CuAu(101)/GaPO4(01−12) interface
functional: ML-r²SCAN+rVV10
remark: this method failed a lab check
wetting angle: 119 °

Sb(0001) on Sr-ended SrHfO3(010) (orthorhombic perovskite structure)
functional: ML-r²SCAN+rVV10
remark: this method failed a lab check
wetting angle: 75 °

Li(110)/rutile-type TiO2(100) interface
functional: ML-r²SCAN+rVV10
remark: this method failed a lab check
wetting angle: 3 °

Rh(111)/NbO(110) interface
functional: ML-r²SCAN+rVV10
remark: this method failed a lab check
wetting angle: 62 °

Na(110)/Zr-terminated SrZrO3(101) interface
functional: ML-r²SCAN+rVV10
remark: this method failed a lab check
wetting angle: 0 °

Ir(001)/CaWO4(112) interface
functional: ML-r²SCAN+rVV10
remark: this method failed a lab check
wetting angle: 137 °

Pd(111)/Mo-terminated Mo3Si(110) interface
functional: ML-r²SCAN+rVV10
remark: this method failed a lab check
wetting angle: 0 °

Sn(100) on Sn-ended Ti2SnC(0001) (211 MAX structure)
functional: ML-r²SCAN+rVV10
remark: this method failed a lab check
wetting angle: 6 °

Pt(111)/Ta2Si(112) interface
functional: ML-r²SCAN+rVV10
remark: this method failed a lab check
wetting angle: 0 °

TiN(001)/Pd2Si(10−11) interface
functional: ML-r²SCAN+rVV10
remark: this method failed a lab check
wetting angle: 92 °

W(110)/RuB2(110) interface
functional: ML-r²SCAN+rVV10
remark: this method failed a lab check
wetting angle: 72 °

Pd(001)/MgO(001) interface
functional: ML-r²SCAN+rVV10
remark: this method failed a lab check
wetting angle: 119 °